* Cs2K3Li10B5N10 [P1]: ML-r2SCAN hole effective mass along the c axis 5.6 m0